compound  symmetry  functional  result
CsMnClO6  P312  ML-r2SCAN shifted to the HSE06 gap  long-wavelength Δn 0.13
NaPF6  Fm-3m  ML-r²SCAN  single-crystal elastic constant C44 5 GPa
Cu3ScZn2  P4mm  ML-r²SCAN  single-crystal elastic constant C66 76 GPa
ScAl4P4  P42/n  ML-r²SCAN  mean sound velocity vm 4.3 km/s